Rough figures, taken from calculations and perturbed at random

At the approximate HSE06 level, Hf-site Lu neighboring Hf-site Ti in monoclinic HfO2 [P21/c] shows a transition level below conduction band (+2/+1) of 5.78 eV.
At the approximate HSE06 level, a H interstitial defect neighboring the O self-interstitial in corundum (Al2O3) shows a transition level below conduction band (+2/+1) of 7.21 eV.